# ML estimates for materials that may not exist

Compound & Symmetry & Method & Result \\
\hline
Sc3In5FeAgSe14 & P2_1, #4 & ML-r2SCAN+rVV10 & hole effective mass 2.2 m₀ \\
rubidium calcium neptunium selenide (Rb3Ca2NpSe6) & C2/m, #12 & ML-r2SCAN+rVV10 & hole effective mass 6 m₀ \\
Rb4Sn9 intermetallic & P2_1/m, #11 & ML-DFT (r2SCAN) & hole effective mass 0.9 m₀ \\
Cs2Y2Mo5Ir2W2O28 & P-1, #2 & ML-DFT (r2SCAN) & hole effective mass 8 m₀ \\
rubidium bismuth fluoride (Rb4BiF) & Cmcm, #63 & ML-r2SCAN+rVV10 & hole effective mass 1.4 m₀ \\
Y4Hf2ZrGeO14 & I4/mmm, #139 & ML-DFT (r2SCAN) & hole effective mass 1.7 m₀ \\
Na2SrAc4Ge4O16 & Iba2, #45 & ML-DFT (r2SCAN) & hole effective mass 4 m₀ \\
La6Lu3Sn2B15O40 & P-1 & ML-DFT (r2SCAN) & hole effective mass 12 m₀ \\
rubidium tin phosphide (Rb5SnP3) & Pnma, #62 & ML-r2SCAN+rVV10 & hole effective mass 4 m₀ \\
Sc2ZnHgSe4S & P2_1/m, #11 & ML-DFT (r2SCAN) & hole effective mass 0.6 m₀ \\
magnesium tin vanadium oxide (Mg2SnVO6) & P1, #1 & ML-r2SCAN+U & hole effective mass 8 m₀ \\
GdNpO2Cl2 & P4mm, #99 & ML-DFT (r2SCAN) & hole effective mass 16 m₀ \\
Ca4Sb2O9 & P-3c1 & an ML model of a calculation of effective masses (r2SCAN on HSE06's structure, without spin-orbit coupling) & mean hole effective mass m_h* 8 m₀ \\
BaSrAl6In8Te24 & R32 & ML-DFT (r2SCAN) & hole effective mass 3.0 m₀ \\
LuInF6 & Fm-3m & ML-DFT (r2SCAN) & hole effective mass 3.2 m₀ \\
P20S3 & Pc, #7 & ML-r2SCAN+rVV10 & hole effective mass 1.4 m₀ \\
C19H18N2 & P-1, #2 & ML-r2SCAN+rVV10 & hole effective mass 8 m₀ \\
Na4Y2CrMo5O23 & P2/m, #10 & ML-DFT (r2SCAN) & hole effective mass 13 m₀ \\
C3H12Ag2Br2P6O3 & P2/c, #13 & ML-r2SCAN+rVV10 & hole effective mass 2.5 m₀ \\
C4H4O2 & P-1, #2 & ML-r2SCAN+rVV10 & hole effective mass 5 m₀ \\
KAg2SbF6 & R-3, #148 & ML-r2SCAN+rVV10 & hole effective mass 6 m₀ \\
K2Dy2NiH26C22O26 & P2_1/c, #14 & ML-r2SCAN+rVV10 & hole effective mass 6 m₀ \\
francium cesium chromium oxide (Fr3CsCr2O8) & P-3m1, #164 & ML-DFT (r2SCAN) & hole effective mass 9 m₀ \\
C2H5CdN3O5S & P-1, #2 & ML-r2SCAN+rVV10 & hole effective mass 11 m₀ \\
rubidium lead magnesium sulfide (Rb2PbMg2S4) & C2/m, #12 & ML-r2SCAN+rVV10 & hole effective mass 1.3 m₀ \\
Li2CdSiTe2S2 & C2, #5 & ML-DFT (r2SCAN) & hole effective mass 0.8 m₀ \\
LiBaB5O9 & P2_1/c, #14 & ML-DFT (r2SCAN) & hole effective mass 13 m₀ \\
Ga2Ag3P3Au2F30 & P2_1/c, #14 & ML-DFT (r2SCAN) & hole effective mass 25 m₀ \\
Gd2H4SeS3Br2 & Fdd2, #43 & ML-r2SCAN+rVV10 & hole effective mass 1.9 m₀ \\
ordered Hf1.5Zr0.5Mn3PbO10 & P3, #143 & ML-r2SCAN+rVV10 & hole effective mass 2.4 m₀ \\
C2HAgBr4O2 & P2_1/c, #14 & ML-r2SCAN+rVV10 & hole effective mass 4 m₀ \\
TiH2Te & R3m & ML-DFT (r2SCAN) & hole effective mass 0.32 m₀ \\